A fitted model's guesses for materials that may not exist

| formula | symmetry | case | theory | remark | result |
|---|---|---|---|---|---|
| orthorhombic La3Ru2Ga9 | Immm | - | ML-r2SCAN | - | enthalpy of formation -0.61 eV atom⁻¹ |
| Sn2RhIrRu8 | P-1 | - | ML-r2SCAN | without LO-TO splitting | highest-frequency Γ mode without LO–TO splitting 256 cm^-1 |
| amorphous Hf52P42Sn6 oxynitride with 43% N | - | - | ML-r2SCAN | a learned potential made the glass | total dielectric constant (electronic + ionic) 14.6 |
| melt-quenched amorphous CoGeTe (atomic ratio Co:Ge:Te = 77:10:13) | - | - | ML-r2SCAN | a learned potential made the glass; the modulus is about 15% above a fully relaxed glass's | Young's modulus E 104 GPa |
| Mg6AsP5 | C2/m | - | ML-HSE06 | - | estimated VBM–CBM gap 1.38 eV |
| amorphous Al48Ba35P17 oxynitride with 8% N | - | - | ML-r2SCAN+rVV10 | a learned potential made the glass | density (d) 3.99 g/cc |
| orthorhombic ordered RbCuTe0.5S0.5 | Immm | (013) slab, from the bulk band edges | ML-HSE06 | - | ionisation energy 3.99 eV |
| rhombohedral GaF3 (01-12) deposited on tetragonal Ba2ZnN2 (101) | - | - | ML-r2SCAN+rVV10 with HSE06 band edges | - | VBO (film − the substrate) -6.30 eV |
| orthorhombic K2LiAsO4 | Cmc21 | - | ML-r2SCAN | - | static ε_r 7.0 |
| RhSbS | P213 | (100) surface | ML-r2SCAN+rVV10 | - | surface energy σ 1.31 J/m^2 |
| tetragonal barium trisulfide | P-421m | (100) slab, from the bulk band edges | ML-r2SCAN | - | ionisation energy 5.55 eV |
| rhombohedral Ca2Mn2TlAuO2 | R-3m | (01-12) slab | ML-r2SCAN | - | surface energy σ 0.78 J/m^2 |